A fitted model's guesses for possibly hypothetical materials

## Sr2Ba2As2O (space group C2)
ML-PBEsol results
remark: without LO-TO splitting
ω_max(Γ): 310 cm^-1

## SnPb3Si4Te8 (space group R3m)
ML-r2SCAN+rVV10 results
remark: without LO-TO splitting
ω_max(Γ): 244 cm^-1

## CeLiNaCl6 (space group P-31c)
ML-r2SCAN+rVV10 results
remark: without LO-TO splitting
ω_max(Γ): 325 cm^-1

## CuGeS2 (space group P-4m2)
ML-r2SCAN results
remark: without LO-TO splitting
ω_max(Γ): 346 cm^-1

## InNb6YN12O48 (space group P4/mmm)
ML-r2SCAN results
remark: without LO-TO splitting
ω_max(Γ): 1628 cm^-1

## MgPt(SO4)2 (space group C2/m)
ML-r2SCAN results
remark: without LO-TO splitting
ω_max(Γ): 1300 cm^-1

## Bi3P (space group R3m)
ML-r2SCAN results
remark: without LO-TO splitting
ω_max(Γ): 241 cm^-1

## NiCaLi2O3 (space group R3m)
ML-r2SCAN results
remark: without LO-TO splitting
ω_max(Γ): 628 cm^-1

## ordered SrCd0.5Zn0.5Ti2O6 (space group Pmmn)
ML-r2SCANh results
remark: without LO-TO splitting
ω_max(Γ): 847 cm^-1

## Ca4YSbTe4 (space group P212121)
ML-r2SCAN+rVV10 results
remark: without LO-TO splitting
ω_max(Γ): 217 cm^-1

## Y2AlSi4Pd3 (space group P-3m1)
ML-r2SCAN results
remark: without LO-TO splitting
ω_max(Γ): 403 cm^-1

## iron oxyhydroxide (FeO(OH)) (space group C2/c)
ML-r2SCAN+U results
remark: without LO-TO splitting
ω_max(Γ): 3236 cm^-1